Calculated results with some random noise added

HfO4Zr in Pc, monoclinic, (Ta_Hf + H_i) complex, an ordered alloy by approximate HSE06 → trap level E_t − E_v (+2/0) 3.74 eV
cubic InP in F-43m, cubic, (Sn_In + V_In) complex by approximate HSE06 (remark: Sn_In–v_In(+1) can rearrange into a lower defect; Sn_In–v_In(0) can rearrange into a lower defect; Sn_In–v_In can rearrange into a lower defect) → trap level E_t − E_v (+1/0) 0.58 eV
polar orthorhombic HfO2 in Pca21, orthorhombic, (N_O + V_O) complex by approximate HSE06 (remark: a level of N_O–v_O may be missing) → trap level E_t − E_v (0/-1) 4.16 eV